Estimated by a model fitted to DFT

| Formula | Method | Remark | Work of separation [J m⁻²] |
|---|---|---|---|
| MgCu2-type ZrW<sub>2</sub> (100) deposited on normal spinel MgIn<sub>2</sub>S<sub>4</sub> (100) | ML-r²SCAN+rVV10 | this method failed a lab check: work of separation | 3.5 |
| Pnma ZrGe(001) on P213 RuSi(100) | ML-r²SCAN+rVV10 | this method failed a lab check: work of separation | 2.9 |